Approximate values from a learned model for known or invented materials (not simulated directly):

Ca$_4$NiYb [Cmcm, no. 63] was studied in ML-DFT-r2SCAN, where its predicted band-gap energy equals 0.0 eV. Within ML-r2SCAN+rVV10, Cl$_6$FrKPa [P$\bar{3}$1c, no. 163] is found to have a predicted band-gap energy of 1.3 eV. Within ML-DFT-r2SCAN, B$_6$CdGeO$_{12}$Zn [P2$_1$/c, no. 14] is found to have a predicted band-gap energy of 4.2 eV. InLa$_4$O$_3$ [P6$_3$/mmc, no. 194] was studied in ML-DFT-r2SCAN, where its predicted band-gap energy equals 0.0 eV.